Surrogate-model predictions

Q: What does ML-HSE06 give for interstitial nitrogen diffusion in CdTe (space group F-43m) (zinc-blende, charge -1)?
A: The kinetic barrier to long-range diffusion is 1.16 eV.

Task: estimate the estimated r2SCAN result for diffusing Co interstitials [+3] in monoclinic HfO2.
Answer: migration energy 3.46 eV

Q: What does estimated HSE06 give for Bi migration by the vacancy mechanism in SiC (space group F-43m) (3C, on C's site, paired with a vacancy of C, charge -1)?
A: The energy barrier for diffusion (excluding formation) is 5.53 eV.

Task: estimate the estimated HSE06 result for the -1 state of Br(i) in LiTaO3 (space group R3c) (rhombohedral).
Answer: diffusion barrier 1.11 eV

Task: estimate the surrogate r2SCAN result for Ti migration by the interstitial mechanism in Si2N2O (space group Cmc21) (orthorhombic, charge 0).
Answer: hopping barrier for long-range diffusion 0.72 eV

Q: What does ML-r2SCAN give for Pd(i) in charge state +2 in In0.5Ga0.5As, with In and Ga in alternate (001) planes (the real alloy is mostly random)?
A: The long-range migration barrier is 0.49 eV.

Q: What does ML-r2SCAN give for migration of interstitial bismuth in Al2O3 (space group R-3c) (corundum, charge +3)?
A: The kinetic barrier to long-range diffusion is 2.96 eV.

Q: What does ML-r2SCAN give for the 0 state of diffusing Hf interstitials in Ge (space group Fd-3m) (diamond-cubic)?
A: The migration barrier is 1.77 eV.

Task: estimate the ML-HSE06 result for the +2 state of Mo interstitial in bixbyite In2O3.
Answer: migration energy 1.56 eV

Task: estimate the ML-predicted r2SCAN result for the interstitial C atom [0] in HfSiO4 (space group I41/amd) (zircon-type).
Answer: rate-limiting migration barrier 1.67 eV

Task: estimate the estimated HSE06 result for Te interstitial carrying total charge 0 in anatase TiO2.
Answer: migration barrier 1.06 eV

Q: What does surrogate r2SCAN give for the +2 state of Te on the O site paired with a O vacancy in rock-salt MgO?
A: The diffusion barrier is 3.27 eV.

Task: estimate the surrogate HSE06 result for the +3 state of Ti interstitial in ZrO2 (monoclinic).
Answer: rate-limiting migration barrier 2.4 eV

Task: estimate the surrogate r2SCAN result for interstitially diffusing Ge carrying total charge +4 in LaAlO3 (space group R-3c) (rhombohedral).
Answer: energy barrier for diffusion (excluding formation) 1.93 eV

Task: estimate the estimated r2SCAN result for Cr_i in charge state +2 in SiGe (space group F-43m) (ordered zinc-blende).
Answer: long-range migration barrier 0.79 eV

Q: What does ML-estimated r2SCAN give for the C interstitial carrying total charge 0 in ZnTe (zinc-blende)?
A: The long-range migration barrier is 0.59 eV.

Task: estimate the ML-estimated r2SCAN result for vacancy-mediated As diffusion in C (space group Fd-3m) (diamond-cubic, on C's site, paired with a vacancy of C, charge 0).
Answer: energy barrier for diffusion (excluding formation) 8.3 eV

Q: What does ML-HSE06 give for N_Si bound to a nearest-neighbour Si vacancy with charge -2 in silicon?
A: The rate-limiting migration barrier is 2.81 eV.

Q: What does estimated r2SCAN give for vacancy-assisted La on Zn sites (with V_Zn) in the -1 charge state in ZnS (space group F-43m) (zinc-blende)?
A: The migration barrier is 1.77 eV.

Task: estimate the surrogate HSE06 result for Mn interstitial in the +3 charge state in Cu2O (space group Pn-3m) (cuprite).
Answer: activation energy for migration 0.71 eV

Q: What does ML-estimated r2SCAN give for S in interstitial configuration [+1] in ZnSe (zinc-blende)?
A: The rate-limiting migration barrier is 0.68 eV.

Task: estimate the ML-estimated r2SCAN result for mobile interstitial Cu, q = +2 in YF3 (space group Pnma) (orthorhombic).
Answer: kinetic barrier to long-range diffusion 1.54 eV

Task: estimate the ML-HSE06 result for Sn_int in charge state 0 in WS2 (space group P63/mmc) (bulk 2H).
Answer: rate-limiting migration barrier 1.12 eV

Task: estimate the ML-r2SCAN result for vacancy-mediated Cl_P (V_P partner) [-1] in InP (space group F-43m) (zinc-blende).
Answer: migration barrier 2.23 eV